These calculated values have been blurred a little, so none is exact.

Property: lowest site segregation energy ΔE$_{seg}$; system: W in Pd at 600 K; approximate r2SCAN meta-GGA value: about -0.64 eV.
The approximate r²SCAN (VASP, relaxed, force limit: 0.01) number for the energy of segregation from the bulk of the P-for-Si substitution at plane 4, site 1 (4-fold coordinated by Si) in a-Ti$_{0.33}$Si$_{0.67}$-on-Si contact sample 1 is about -0.29 eV.
Within approximate r²SCAN+rVV10 with HSE06 band edges, the conduction band offset E$_c$(film) − E$_c$(substrate) for a cubic RbCl(110)/tetragonal CuAlS$_2$(110) heterostructure comes to 1.0 eV.
With the approximate r2SCAN meta-GGA functional, the conduction band offset E$_c$(In$_{0.5}$Al$_{0.5}$P) − E$_c$(In$_{0.5}$Ga$_{0.5}$P) for the In$_{0.5}$Al$_{0.5}$P/In$_{0.5}$Ga$_{0.5}$P(001) interface works out to about 0.47 eV.
The entry for diffusion of Ir-site vanadium via Ir vacancies in fcc iridium (Fm$\bar{3}$m) records the approximate r2SCAN meta-GGA binding energy of the solute-vacancy pair (positive when bound) as -0.2 eV.
The approximate HSE06 hybrid DFT number for the E$_{bind}$ (neutral pair from neutral constituents, positive = bound) of O at the C position complexed with an interstitial H atom in 4H-silicon carbide (P6$_3$mc) is 2.28 eV.
Entry for Ca at the Zr position in monoclinic zirconia (P2$_1$/c): approximate PBE0 metastable E(-1/-2) - E$_{VBM}$ = 1.3 eV.
The approximate HSE06 hybrid DFT E$_{bind}$ (neutral pair from neutral constituents, positive = bound) for N at the Se position complexed with N at the Se position in 2H-tungsten diselenide is about 0.0 eV.
According to approximate r²SCAN+rVV10 with HSE06 band edges, the valence band offset E$_v$(bottom layer) − E$_v$(top layer) for 1L-Mo$_x$W$_{1-x}$Te$_2$ (x = 0.5)/1L-MoS$_2$ (remark: this method failed a lab check: barrier for holes) equals about -1.73 eV.
